{"compound": "Mo2Zr2O5N", "space_group": "Pmmm", "method": "ML-HSE06", "predicted band gap [eV]": 0.14}
{"compound": "junction between MgS1−xSex (x = 0.875) and Cd0.4375Mg0.5625S0.4375Se0.5625, coherently strained to (001)-oriented InP", "method": "ML-HSE06+SOC", "remark": "this method failed a lab check", "electron barrier from the first layer into the second [eV]": -0.65}
{"compound": "GaCoAsS", "space_group": "P3m1", "method": "ML-r2SCAN+rVV10", "remark": "without LO-TO splitting", "highest zone-center phonon [cm⁻¹]": 338}
{"compound": "amorphous Si47Mg40Sn13 oxide", "method": "ML-r2SCAN+rVV10", "remark": "a learned potential made the glass", "Young's modulus [GPa]": 97}
{"compound": "GaTiMgGe2O8", "space_group": "I-4", "method": "ML-r²SCAN", "formation energy [eV per atom]": -2.30}
{"compound": "ScFe3O6", "space_group": "P-1", "system": "F_{O}", "method": "ML-HSE06", "remark": "further charges may be stable", "transition level above valence band (0/-1) [eV]": 3.35}
{"compound": "O3HfBe2B26", "space_group": "P1", "method": "ML-r2SCAN+rVV10", "bulk modulus [GPa]": 213}
{"compound": "Al3Ba gate on a-ZrO2", "method": "ML-r²SCAN", "remark": "a learned potential made the glass; this method failed a lab check", "effective work function [eV]": 3.57}
{"compound": "In0.375Ga0.625As/Zn0.75Mg0.25S0.3125Te0.6875 on GaAs(001)", "method": "ML-HSE06+SOC", "remark": "this method failed a lab check", "hole barrier from the first layer into the second [eV]": 0.27}
{"compound": "Cu2Zn2Lu2YLa", "space_group": "P4mm", "method": "ML-r²SCAN", "formation energy [eV per atom]": -0.27}
{"compound": "La5N4F", "space_group": "Immm", "method": "ML-HSE06", "predicted band gap [eV]": 0.00}
{"compound": "OsPS", "space_group": "P21", "method": "ML-r2SCAN+rVV10", "mean lattice thermal conductivity with one isotope of each element at 300 K by the Boltzmann equation in r2SCAN [W/(m K)]": 44}
{"compound": "SnLi2Se3", "space_group": "Cmc21", "method": "ML-r2SCAN+rVV10", "predicted band gap [eV]": 1.92}
{"compound": "Mg contact on GaN (0001)", "method": "ML-r2SCAN with HSE06 band edges", "remark": "this method failed a lab check", "electron barrier [eV]": 0.75}
{"compound": "Ag4Na2Cs6Sb3As", "space_group": "Pm", "method": "ML-HSE06", "predicted band gap [eV]": 1.51}
{"compound": "Sc2CAt2", "space_group": "R-3m", "method": "ML-r2SCAN+D4", "bulk modulus [GPa]": 37.7}